The following values are all machine-learning estimates of the named functional's results, rather than calculations or measurements. Some random noise has been added.

The predicted neutral binding energy (referenced to the two isolated neutral defects, positive if pairing is favoured) for the N-on-Ge substitution and Sn at a site normally held by Si on neighbouring sites in SiGe, using surrogate HSE06, is 0.8 eV.
Checked the surrogate HSE06 neutral-state binding energy for silicon containing substitutional Ca on the Si site and an extra Nb atom between lattice sites as nearest neighbours and got 2.8 eV.
For a complex of one vacancy and three Se on adjoining lattice sites in Ge (Fd-3m) after capturing the Ru_i defect (remark: all defects neutral), the interstitial-to-cluster binding energy at the surrogate HSE06 level of theory is 1.6 eV.
Property: attachment energy (one extra neutral interstitial joining a neutral cluster, positive if bound); system: Cr at an interstitial site trapped by the Sb3V cluster in germanium; surrogate HSE06 value: about 1.7 eV.
What does surrogate HSE06 give for the cumulative binding energy of a dopant-vacancy complex of composition TeGaV in germanium (remark: all defects neutral)? 3.2 eV.
For a system consisting of the 1NN complex of N substituting for Ge with the Cu_Si substitutional defect in SiGe (F-43m), the surrogate HSE06 binding energy (drop in energy from two distant neutral defects to one neutral pair) is 2.20 eV.
Here the pair binding energy (neutral charge states, negative if unbound) for Br occupying one Si site and Mn at an interstitial site on neighbouring sites in Si (Fd-3m) is given by surrogate HSE06 as 1.4 eV.
For a single Sn2MgV defect in silicon, the surrogate HSE06 full dissociation energy (cost of separating the cluster into a vacancy and individual dopants, all neutral) is 3.87 eV.
Result for the vacancy-dopant cluster InAsV in germanium, surrogate HSE06 level, total binding energy (neutral cluster relative to all its separate neutral parts, positive if bound): 2.8 eV.
With exchange and correlation described by surrogate HSE06, the defect-defect binding energy for a defect pair in silicon with the Pd_i defect next to an interstitial O atom (remark: all defects neutral) is about 0.49 eV.
What does surrogate HSE06 give for the interstitial binding energy (relative to the existing neutral cluster and a distant neutral interstitial, positive if bound) of a single Sc interstitial bound to the vacancy-centred Sn3V cluster in Si? 1.8 eV.
For the nearest-neighbour configuration of Co at a site normally held by Ge and Ba on the Si sublattice in SiGe, ordered as zinc blende (the real alloy is random), we find the surrogate HSE06 binding energy (drop in energy from two distant neutral defects to one neutral pair) to be about 1.7 eV.
Checked the surrogate HSE06 defect binding energy (pair and separate parts all uncharged, positive means bound) for a single Hf interstitial adjacent to substitutional Zr on the Si site in silicon and got 1.4 eV.
[surrogate HSE06] The attachment energy (one extra neutral interstitial joining a neutral cluster, positive if bound) for a complex of one vacancy and three As on adjoining lattice sites in germanium with one Zr atom in an interstitial position attached is about 2.2 eV.
Turning to the first-neighbour pair formed by the B interstitial and one Ru atom in an interstitial position in silicon, the surrogate HSE06 binding energy (drop in energy from two distant neutral defects to one neutral pair) amounts to 1.8 eV.
